| Compound | Functional | Mass density (ρ) [g/cm^3] |
|---|---|---|
| melt-quenched amorphous Si$_{0.51}$Y$_{0.32}$Ti$_{0.17}$O$_{1.6}$N$_{0.16}$ | an ML model of a learned potential | 3.58 |
| melt-quenched amorphous Y$_{2}$O$_{3}$-Al$_{2}$O$_{3}$-Ta$_{2}$O$_{5}$-SiO$_{2}$ (29.1 mol% SiO$_{2}$, 21.4 mol% Ta$_{2}$O$_{5}$ and 20.5 mol% Al$_{2}$O$_{3}$, balance Y$_{2}$O$_{3}$) | an ML model of a learned potential | 5.10 |
| melt-quenched amorphous Te$_{57}$Sb$_{23}$Se$_{16}$In$_{4}$ | an ML model of a learned potential | 5.81 |
| melt-quenched amorphous Si$_{0.54}$Al$_{0.46}$O$_{1.04}$N$_{0.49}$ | an ML model of a learned potential | 2.76 |
| melt-quenched amorphous Si$_{0.56}$Mg$_{0.32}$Y$_{0.12}$O$_{1.48}$N$_{0.09}$ | an ML model of a learned potential | 2.94 |
| melt-quenched amorphous Ga$_{0.85}$Al$_{0.15}$O$_{1.5}$ | an ML model of a learned potential | 4.10 |
| melt-quenched amorphous Si$_{0.6}$Y$_{0.29}$Sc$_{0.11}$O$_{0.92}$N$_{0.59}$ | an ML model of a learned potential | 3.66 |
| amorphous Si50Y32Ta18 oxide | an ML model of a learned potential | 4.26 |
| melt-quenched amorphous La$_{0.41}$Si$_{0.36}$Y$_{0.23}$O$_{1.56}$N$_{0.08}$ | an ML model of a learned potential | 4.90 |
| amorphous Si16As14Te70 | an ML model of a learned potential | 4.94 |
| melt-quenched amorphous MgO/Ta$_{2}$O$_{5}$-doped SiO$_{2}$ (12.4 mol% MgO and 3.6 mol% Ta$_{2}$O$_{5}$) | an ML model of a learned potential | 2.63 |
| melt-quenched amorphous Ge$_{36}$Se$_{28}$As$_{24}$S$_{12}$ | an ML model of a learned potential | 4.35 |
| melt-quenched amorphous SiO$_{2}$-TiO$_{2}$-SrO (42 mol% TiO$_{2}$ and 10 mol% SrO, balance SiO$_{2}$) | an ML model of a learned potential | 3.14 |
| melt-quenched amorphous Si$_{0.36}$Ta$_{0.32}$Al$_{0.32}$O$_{1.06}$N$_{0.62}$ | an ML model of a learned potential | 4.80 |
| melt-quenched amorphous Te$_{46}$Si$_{42}$Se$_{12}$ | an ML model of a learned potential | 3.90 |
| melt-quenched amorphous S$_{58}$Ge$_{27}$As$_{15}$ | an ML model of a learned potential | 2.94 |